Estimates, from a fitted model

Columns: ML-estimated Young's modulus E [GPa]; ML-estimated Debye temperature Θ_D [kelvins]; ML-estimated melting temperature [K]; ML-estimated thermal conductivity [W/mK]; ML-estimated volume per atom [Å³/atom]
AsF (Pm-3m, no. 221): 22, 177, 433, 3.21, 18.77
Ti0.54V0.46N: 380, 769, 2516, 20.7, 9.26
HfZrTaNbAgC5: 320, 480, 2497, 15.4, 12.15
Zr5Mg5Al12Fe4Si6: 190, 506, 1493, 3.48, 16.15
ZrNbCoSi2C5: 230, 560, 1980, 14.6, 11.52
Ru0.13Ni0.87: 230, 445, 1618, 61, 11.33
Os0.02Al0.98: 100, 456, 969, 84, 16.73
PbS2O2.4N0.6: 43, 209, 806, 1.11, 17.29
Cl12P3S3Sc: 14, 171, 411, 1.10, 27.8
Er3V3Sb2S2O21: 90, 363, 1394, 2.05, 13.66
Ti0.2W0.8C: 572, 648, 3081, 42.3, 10.38
Hf4ZnC4N: 320, 452, 2728, 17.4, 12.28
CdCo2Rh5Se5: 120, 247, 1229, 3.62, 16.53
MoNbHf: 150, 273, 2339, 26.8, 18.63
Ge2SB: 90, 333, 1060, 24.0, 18.13
Zn0.99Co0.01O: 120, 423, 2117, 29.3, 12.03